Surrogate-model predictions

compound & case & theory & energy barrier for diffusion (excluding formation) [eV] \\
\hline
monoclinic ZrO2 & -5 state of vacancy-assisted Al on Zr sites (with V_Zr) & estimated r2SCAN & 2.21 \\